Surrogate-model predictions

ML-predicted r2SCAN+rVV10 gives a film of CsAgO(110) on cubic HfO2(111) a W_sep of 0.42 J/m².
ML-predicted r2SCAN+rVV10 gives a film of HfRu(100) on ZnF2(100) (remark: this method failed a lab check: work of separation) a W_sep of 3.05 J/m².
ML-predicted r2SCAN+rVV10 gives a film of Cu3Sn(001) on Ni3S2(10-11) a W_sep of 1.24 J/m².
ML-predicted r2SCAN+rVV10 predicts that Pm-3m Ni3Si(100) on Fm-3m TbAs(100) has a W_sep of 2.85 J/m².
ML-predicted r2SCAN+rVV10 gives a film of AuSn(10-10) on Pr2O2S(0001) (remark: this method failed a lab check: work of separation) a W_sep of 0.64 J/m².
ML-predicted r2SCAN+rVV10 predicts that R-3m CuCrO2(1-102) on Pnnm RuAs2(101) has a W_sep of 1.42 J/m².
ML-predicted r2SCAN+rVV10 gives a film of Ta4N5(001) on LiZn(100) a W_sep of 1.64 J/m².
ML-predicted r2SCAN+rVV10 predicts that Pm-3m YAg(110) on P4/mbm Hf3Ge2(110) has a W_sep of 3.2 J/m².
ML-predicted r2SCAN+rVV10 gives a film of MgAu(110) on MgPSe3(0001) (remark: this method failed a lab check: work of separation) a W_sep of 0.46 J/m².
ML-predicted r2SCAN+rVV10 gives P63/mmc Ti2AlN(0001) on Fm-3m VN(100) a W_sep of 4.39 J/m².
ML-predicted r2SCAN+rVV10 predicts that a film of TiB(210) on cubic TaN(100) has a W_sep of 4.24 J/m².
ML-predicted r2SCAN+rVV10 gives a film of Hf5Te4(110) on In(110) a W_sep of 0.98 J/m².
ML-predicted r2SCAN+rVV10 predicts that Pm-3m LaPd3(110) on P4/nmm BaHfN2(001) (remark: this method failed a lab check: work of separation) has a W_sep of 1.64 J/m².
ML-predicted r2SCAN+rVV10 predicts that a film of trigonal GeO2(01-11) on Cu2ZnSiS4(010) has a W_sep of 0.77 J/m².
ML-predicted r2SCAN+rVV10 predicts that a film of NbB2(10-11) on Ho(10-10) has a W_sep of 3.33 J/m².
ML-predicted r2SCAN+rVV10 gives a film of LiZn(110) on Cu(111) a W_sep of 2.71 J/m².
ML-predicted r2SCAN+rVV10 gives a film of Mg(10-10) on 4H SiC(10-10) (remark: this method failed a lab check: work of separation) a W_sep of 2.5 J/m².
ML-predicted r2SCAN+rVV10 gives a film of Sn(100) on AgCl(110) (remark: this method failed a lab check: work of separation) a W_sep of 0.79 J/m².
ML-predicted r2SCAN+rVV10 gives Sc(0001) on HfO2(101) (tetragonal zirconia structure) (remark: this method failed a lab check: a work of adhesion's change between two substrates) a W_sep of 2.15 J/m².
ML-predicted r2SCAN+rVV10 gives a film of Ni3Sn4(001) on Au(110) a W_sep of 2.25 J/m².
ML-predicted r2SCAN+rVV10 gives a film of Zn2SnO4(010) [spinel (110)] on monoclinic Al2O3(100) a W_sep of 1.4 J/m².
ML-predicted r2SCAN+rVV10 predicts that a film of tetragonal MoO2(001) on Ti2O(10-10) has a W_sep of 4.61 J/m².
ML-predicted r2SCAN+rVV10 gives a film of TmAu(110) on TiAl3(001) a W_sep of 2.64 J/m².
ML-predicted r2SCAN+rVV10 predicts that a film of Ta(100) on InI(001) (remark: this method failed a lab check: work of separation) has a W_sep of 1.55 J/m².
ML-predicted r2SCAN+rVV10 gives a Pb(111) coating on Zr-ended ZrB2(0001) (remark: this method has passed no lab check, and failed one on pairs that react) a W_sep of 2.59 J/m².
ML-predicted r2SCAN+rVV10 gives a film of Cu2GeTe3(010) on VH2(110) a W_sep of 1.1 J/m².
ML-predicted r2SCAN+rVV10 gives a film of Nb5Se4(110) on KBr(110) (remark: this method failed a lab check: work of separation) a W_sep of 0.32 J/m².
ML-predicted r2SCAN+rVV10 predicts that Fm-3m ZrB12(111) on P63/mmc BaAgP(0001) (remark: this method failed a lab check: work of separation) has a W_sep of 1.33 J/m².
ML-predicted r2SCAN+rVV10 predicts that P-3m1 MgAl2C2(0001) on Fm-3m CeO2(111) has a W_sep of 1.48 J/m².
ML-predicted r2SCAN+rVV10 predicts that a film of MnF2(110) on Ag2BaSnS4(001) has a W_sep of 0.62 J/m².
ML-predicted r2SCAN+rVV10 predicts that a film of Y2C3(100) on BiInO3(110) (remark: this method failed a lab check: work of separation) has a W_sep of 2.14 J/m².
ML-predicted r2SCAN+rVV10 predicts that a Cu(001) coating on VC(001) (remark: this method has passed no lab check, and failed one on pairs that react) has a W_sep of 2.49 J/m².